ML estimates for possibly hypothetical materials:

With an ML model of the study of a defect (r²SCAN+rVV10, against HSE06's band edges), we obtain for Sb on Ge's site in GeS [Pnma] (remark: further charges may be stable) a ΔHf of the defect at EF = E_VBM + Eg/2 in its most favorable growth limit of 0.71 eV.